Machine-learning estimates, not calculations

rutile SnO2 (P42/mnm), Ca on Sn's site next to Si on Sn's site; ML-predicted hybrid DFT (HSE06) (remark: shallow levels aren't counted); (+1/+2) defect level above the top of the valence band: 0.03 eV
ordered Hf0.5Zr0.5O2 (Pc, No. 7), Fe–vacancy complex (Fe_i–v_O), ordered mixed crystal; ML-estimated hybrid DFT (HSE06) (remark: shallow levels aren't counted); (-4/-3) defect level above the top of the valence band: 5.48 eV
rhombohedral AlLaO3 (R-3c, No. 167), H–Fe complex (H_i–Fe_i); estimated hybrid DFT (HSE06); E_b (isolated defects minus complex) for (Fe_i-H_i)^0 formed from Fe_i^+1 + H_i^-1: 0.82 eV
baddeleyite-type HfO2, defect pair of a vanadium interstitial defect and substitutional Lu on the Hf site; estimated hybrid DFT (HSE06); E_b (isolated defects minus complex) for Fermi level at the conduction band minimum: -0.18 eV
cubic Y2O3 (Ia-3), Hf on Y's site next to P on Y's site; estimated hybrid DFT (HSE06); E_b (isolated defects minus complex) for (Hf_Y-P_Y)^-2 formed from Hf_Y^0 + P_Y^-2: 1.08 eV
ZB GaAs, Be–Cu complex (Be_i–Cu_Ga); estimated hybrid DFT (HSE06); E_b (isolated defects minus complex) for Fermi level in the middle of the gap: 1.89 eV
2H-WSe2, vacancy–F complex (v_W–F_Se); ML-hybrid DFT (HSE06); E_b (isolated defects minus complex) for (F_Se-v_W)^-2 formed from F_Se^0 + v_W^-2: 2.27 eV
ZnTe (F-43m), Mo on Zn's site next to interstitial Mn; estimated hybrid DFT (HSE06) (remark: shallow levels aren't counted); (-1/0) defect level above the top of the valence band: 1.89 eV
wurtzite GaN (P6_3mc, No. 186), Cr–Y complex (Cr_i–Y_Ga); ML-predicted hybrid DFT (HSE06); E_b (isolated defects minus complex) for neutral pair from neutral constituents: 0.32 eV
Si2N2O (Cmc21), N on O's site next to Re on Si's site; ML-predicted hybrid DFT (HSE06); E_b (isolated defects minus complex) for (N_O-Re_Si)^-2 formed from N_O^-1 + Re_Si^-1: -0.43 eV
zinc-blende Si0.5Ge0.5, In–Ag complex (In_Si–Ag_Si), ordered mixed crystal; surrogate hybrid DFT (HSE06); E_b (isolated defects minus complex) for (Ag_Si-In_Si)^0 formed from Ag_Si^+1 + In_Si^-1: 0.26 eV
tetragonal SnO, Sn–Fe complex (Sn_i–Fe_Sn); ML-hybrid DFT (HSE06); E_b (isolated defects minus complex) for (Fe_Sn-Sn_i)^0 formed from Fe_Sn^0 + Sn_i^0: 0.75 eV